ML estimates

Formula & Space group & Theory & Reflectance (550 nm) [%] \\
\hline
PdNi₂Mg₃ & Fddd & ML-r2SCAN & 54.7 \\
TaRh₇ & I4/mmm & ML-r2SCAN & 71.2 \\
Ta₂Nb₅Ni₆ & R3̄m & ML-r2SCAN & 58.6 \\
Ba₂La₂Pu₂Mg₄In₉ & Amm2 & ML-r2SCAN & 58.3 \\
Hf₃Mn₂Ni & P4/mmm & ML-r2SCAN & 50.7 \\
Cu₂PtSb₃ & Cm & ML-r2SCAN & 66.4 \\
YPdS & P4/nmm & ML-r2SCAN+rVV10 & 33.0 \\
ScAlB4 & Pbam & ML-r2SCAN & 43.6 \\